Machine-learning estimates, not calculations

We ran ML-predicted r²SCAN+rVV10 on cubic Y3Al5O12(110) on a cubic Rb2Te(110) substrate and found that its work of separation per unit area is 1.08 J/m^2.
When Fm-3m ScSb(100) on I4/mmm CsAuCl3(112) is calculated with ML-predicted r²SCAN+rVV10 (remark: this method failed a lab check: work of separation), the work of separation per unit area is 1.01 J/m^2.